Machine-learning estimates, not calculations

compound, symmetry, system, functional, remark, result
baddeleyite (ZrO2), -, Ba_Zr-Fe_Zr pair, estimated HSE06, shallow levels aren't counted, ε(-2/-3) referenced to the valence band edge 2.2 eV
β-Si3N4, -, Na atom occupying a Si site paired with Zn in place of one Si atom, ML-estimated HSE06, shallow levels aren't counted, transition level above valence band (-2/-3) 2.27 eV
zircon-type HfSiO4, -, Al on Si's site next to interstitial K, ML-predicted HSE06, shallow levels aren't counted, thermodynamic 0/-2 level above the valence band 6.58 eV
4H-SiC, -, extra Ni atom between lattice sites as a nearest neighbour of one As atom in place of a host C atom, estimated HSE06, shallow levels aren't counted, +2/+1 ionization level above the VBM 0.58 eV
monoclinic hafnium oxide, -, complex formed by a Mo atom occupying a Hf lattice site and a vanadium interstitial defect, estimated HSE06, shallow levels aren't counted, transition level above valence band (+1/0) 3.85 eV
bixbyite In2O3, -, Ga substituting for In paired with Li on the In sublattice at nearest-neighbour distance, ML-HSE06, shallow levels aren't counted, transition level above valence band (+1/0) 0.72 eV
α-Al2O3, -, nearest-neighbor pair of a K atom at an interstitial site and Te in place of one O atom, ML-HSE06, shallow levels aren't counted, E(+4/+3) − E_VBM 0.38 eV
rhombohedral LaAlO3, -, substitutional B on the La site adjacent to the W_La substitutional defect, surrogate HSE06, shallow levels aren't counted, ε(-3/-4) referenced to the valence band edge 5.26 eV
C, Fd-3m, Zn on C's site next to interstitial K, estimated HSE06, shallow levels aren't counted, transition level above valence band (0/-1) 2.08 eV
"Hf0.5Zr0.5O2 in hafnia's polar orthorhombic form, with Hf and Zr in alternate (001) planes", -, Ta on the Zr sublattice directly beside one O atom in an interstitial position, ML-HSE06, shallow levels aren't counted, (-3/-5) level measured from the valence band maximum 5.44 eV
beta-Ga2O3, C2/m, Mo-on-Ga substitution as a nearest neighbour of the Cl-on-O substitution, ML-estimated HSE06, shallow levels aren't counted, transition level above valence band (+2/+1) 2.57 eV
molybdenite (MoS2), P63/mmc, Nb replacing a Mo atom paired with Si on the Mo site, ML-predicted HSE06, shallow levels aren't counted, transition level above valence band (-1/-2) 0.74 eV
A-type La2O3, -, P on the La sublattice adjacent to one N atom in place of a host O atom, surrogate HSE06, shallow levels aren't counted, transition level for +4/+1 relative to the VBM 1.96 eV
zinc-blende ZnTe, -, tungsten atom occupying a zinc site paired with a potassium atom at an interstitial site, ML-predicted HSE06, shallow levels aren't counted, transition level above valence band (+3/+2) 0.19 eV
Si2N2O, Cmc21, Li_i interstitial beside In at a Si site, ML-HSE06, shallow levels aren't counted, E(0/-2) − E_VBM 5.67 eV
InGaZnO4, P2/m, "nearest-neighbour configuration of a single Li atom replacing Zn and Ba on the In sublattice, an ordered alloy", ML-HSE06, shallow levels aren't counted, (-1/-2) level measured from the valence band maximum 1.32 eV
rutile GeO2, -, N_O-Cr_i complex, surrogate HSE06, shallow levels aren't counted, ε(+1/0) − E_V 3.32 eV
zinc-blende SiGe, -, "O on the Si sublattice next to a single H interstitial, an ordered alloy", ML-HSE06, shallow levels aren't counted, ε(+1/0) − E_V 0.7 eV
α-quartz SiO2, P3221, one C atom in an interstitial position as a nearest neighbour of the F_O substitutional defect, surrogate HSE06, shallow levels aren't counted, position of the +1/0 level above the VBM 3.63 eV
Si-I, -, P on Si's site next to interstitial Fe, ML-HSE06, shallow levels aren't counted, thermodynamic charge transition level (+1/0) from the valence band 1.12 eV
wurtzite ZnO, -, hafnium substituting for zinc beside a Cu_Zn substitution, ML-estimated HSE06, shallow levels aren't counted, ε(+2/+1) referenced to the valence band edge 1.87 eV
2H-WSe2, -, vacancy of Se next to interstitial Cr, ML-estimated HSE06, shallow levels aren't counted, thermodynamic +2/+1 level above the valence band 0.02 eV
wurtzite AlN, -, La on the Al sublattice with Zn occupying one Al site as its nearest neighbour, estimated HSE06, shallow levels aren't counted, "0/-1 level, VBM-referenced 1.31 eV"
fluorite CaF2, -, vacant F site in the first coordination shell of a single Ge atom replacing Ca, ML-estimated HSE06, shallow levels aren't counted, 0/-1 level relative to the VBM 7 eV
cubic Sc2O3, Ia-3, single Ge atom replacing Sc and Hf on the Sc sublattice side by side, ML-estimated HSE06, shallow levels aren't counted, "+2/0 level, VBM-referenced 3.73 eV"
zinc-blende GaAs, -, Ta_Ga-Te_As complex, surrogate HSE06, shallow levels aren't counted, transition level for +2/+1 relative to the VBM 0.4 eV
periclase (MgO), -, Al in place of one Mg atom next to Mn substituting for Mg, ML-HSE06, shallow levels aren't counted, thermodynamic +1/0 level above the valence band 5.3 eV
ceria (CeO2), -, complex of a single Co interstitial and the F interstitial at nearest-neighbour separation, surrogate HSE06, shallow levels aren't counted, ε(-1/-2) − E_V 3.52 eV
sphalerite ZnSe, -, first-neighbour pair formed by the Fe_Zn substitutional defect and the Zr-on-Zn substitution, estimated HSE06, shallow levels aren't counted, E(+2/+1) − E_VBM 1.83 eV
rutile TiO2, -, first-neighbour pair formed by the Zn_Ti substitutional defect and Ag occupying one Ti site, estimated HSE06, shallow levels aren't counted, E(+2/+1) − E_VBM 0.12 eV
zinc-blende InP, -, In vacancy as a nearest neighbour of Ga substituting for P, ML-estimated HSE06, shallow levels aren't counted, transition level above valence band (+1/-1) 0.96 eV